Surrogate-model predictions (not calculations):

orthorhombic YO(NO3) in Aem2 was studied in ML-HSE06, where its predicted band gap equals 4.58 eV.

Within ML-HSE06, orthorhombic Pt2PbGe2 in Cmcm is found to have a predicted band gap of 0.00 eV.

Within ML-HSE06, triclinic Na12La4LuSc7O24 in P-1 is found to have a predicted band gap of 5.28 eV.

monoclinic Mg2ZnS3 in Cc was studied in ML-evGW0, where its predicted band gap equals 5.09 eV.

orthorhombic GdInO3 in Ibca was studied in ML-HSE06, where its predicted band gap equals 3.52 eV.

Within ML-HSE06, orthorhombic Pr3In2Sn3Pd5Pt4 in Pnma (remark: 4f levels left out) is found to have a predicted band gap of 0.00 eV.

orthorhombic Mn2Ni12SnBi2As in Pmn2_1 was studied in ML-HSE06, where its predicted band gap equals 0.00 eV.

tetragonal VP2 in I4/mcm was studied in ML-GW (G₀W₀@HSE06), where its predicted band gap equals 0.11 eV.

triclinic SrMg2CdNiO6 in P1 was studied in ML-evGW0, where its predicted band gap equals 2.88 eV.

trigonal CsKSeO3 in P-3m1 was studied in ML-HSE06, where its predicted band gap equals 5.71 eV.

Within ML-G0W0 with spin-orbit coupling, LiIn2GaAs2Te2 in P-4m2 is found to have a predicted band gap of 1.14 eV.

Within ML-HSE06, CaLa2Te4 in I-42d is found to have a predicted band gap of 1.84 eV.

trigonal Eu2BiS6 in P321 was studied in ML-HSE06, where its predicted band gap equals 0.00 eV.

rhombohedral CaY3Mg6Zn6 in R3m was studied in ML-HSE06, where its predicted band gap equals 0.00 eV.

rhombohedral PbS2O6 in R3m was studied in ML-HSE06, where its predicted band gap equals 5.52 eV.

Within ML-HSE06, rhombohedral Mg3GeN3 in R-3 is found to have a predicted band gap of 2.21 eV.

orthorhombic MgCd2O2Te in Cmc2_1 was studied in ML-GW (G₀W₀@r²SCAN), where its predicted band gap equals 1.82 eV.

Within ML-HSE06, orthorhombic CuCdSi3As5 in Pna2_1 is found to have a predicted band gap of 1.24 eV.

rhombohedral Sr3Mo2O9 in R-3c was studied in ML-G0W0 with spin-orbit coupling, where its predicted band gap equals 4.83 eV.

RbNaZn2Cl6 in C2/c was studied in ML-HSE06, where its predicted band gap equals 5.64 eV.

orthorhombic Cs2CuLiSe4 in Fddd was studied in ML-HSE06, where its predicted band gap equals 1.00 eV.

monoclinic Ti4Zn3Fe2As3O12 in C2/c was studied in ML-HSE06, where its predicted band gap equals 0.32 eV.

tetragonal Ba2GeTe5 in I422 was studied in ML-HSE06, where its predicted band gap equals 0.19 eV.

Within ML-HSE06, orthorhombic Cs2Ca3Ag3GeAs15 in C222 is found to have a predicted band gap of 1.00 eV.